Surrogate-model predictions

cubic diamond (carbon), Ge-vacancy complex (Ge(C)–Vac(C)) by ML-DFT-HSE06 (remark: shallow levels aren't counted) → transition level above valence band (0/-1) 1.85 eV
ordered Hf0.5Zr0.5O2 (Pc, No. 7), complex of a B dopant on a Zr site and a Si dopant on a Hf site (B(Zr)–Si(Hf)), ordered alloy by ML-predicted DFT-HSE06 (remark: shallow levels aren't counted) → transition level above valence band (-3/-4) 5.53 eV
α-quartz SiO2 (P3221), Be on Si's site next to Mg on Si's site by surrogate DFT-HSE06 (remark: shallow levels aren't counted) → transition level above valence band (-2/-3) 4.67 eV
IGZO (P2/m, No. 10), complex of an Al dopant on a Zn site and a Sn dopant on a Zn site (Al(Zn)–Sn(Zn)), ordered alloy by estimated DFT-HSE06 (remark: shallow levels aren't counted) → transition level above valence band (+3/+2) 2.73 eV
alpha-alumina (R-3c, No. 167), complex of a Ba dopant on an Al site and Ni in an interstitial position (Ba(Al)–Ni(i)) by ML-estimated DFT-HSE06 (remark: shallow levels aren't counted) → transition level above valence band (+3/+2) 0.37 eV
w-aluminum nitride, complex of an As dopant on a N site and H in an interstitial position (As(N)–H(i)) by surrogate DFT-HSE06 (remark: shallow levels aren't counted) → transition level above valence band (+2/+1) 0.51 eV
monoclinic HfO2 (P21/c), Si on Hf's site next to interstitial Hf by ML-DFT-HSE06 (remark: shallow levels aren't counted) → transition level above valence band (+4/+3) 3.3 eV
β-gallium oxide (C2/m, No. 12), complex of an O self-interstitial and vanadium in an interstitial position by surrogate DFT-HSE06 (remark: shallow levels aren't counted) → transition level above valence band (+1/0) 3.05 eV
diamond cubic silicon (Fd-3m, No. 227), complex of a substitutional Pt atom and Ni in an interstitial position (Pt(Si)–Ni(i)) by estimated DFT-HSE06 (remark: shallow levels aren't counted) → transition level above valence band (0/-1) 0.82 eV
baddeleyite (zirconia), complex of a C dopant on a Zr site and Na in an interstitial position (C(Zr)–Na(i)) by estimated DFT-HSE06 (remark: shallow levels aren't counted) → transition level above valence band (-1/-3) 4.43 eV
β-Si3N4 (P63/m), interstitial Cr next to interstitial H by surrogate DFT-HSE06 (remark: shallow levels aren't counted) → transition level above valence band (0/-1) 4.4 eV